Output of a DFT surrogate for possibly hypothetical materials (not simulated directly).

crystal  space group  functional  remark  result
amorphous Ga<sub>2</sub>O<sub>3</sub>-Al<sub>2</sub>O<sub>3</sub> (molar ratio 53:47)  -  ML-r2SCAN with HSE06's shift  a learned potential made the glass; this method failed a lab check  estimated E<sub>Tauc</sub> 4.0 eV
Au2VSb  P21/m  ML-r2SCAN+rVV10  -  estimated energy band gap 0.0 eV
antifluorite K<sub>2</sub>Te (111) covered by fcc Pt (111)  -  ML-r2SCAN+rVV10 with HSE06 band edges  this method failed a lab check  φ<sub>Bn</sub> 0.5 eV
amorphous ZrO<sub>2</sub>–La<sub>2</sub>O<sub>3</sub>–Al<sub>2</sub>O<sub>3</sub> (62.1 mol% ZrO<sub>2</sub>, 31 mol% La<sub>2</sub>O<sub>3</sub>, 6.9 mol% Al<sub>2</sub>O<sub>3</sub>)  -  ML-r²SCAN  a learned potential made the glass  dielectric constant κ (static) 23